AuGaPd₂ (space group P6₃/mmc) | ML-DFT (r2SCAN) | enthalpy of formation -0.40 eV/atom
Fe₃Ir₈ (112) surface (space group C2/m) | ML-r2SCAN+rVV10 | work function 5.33 eV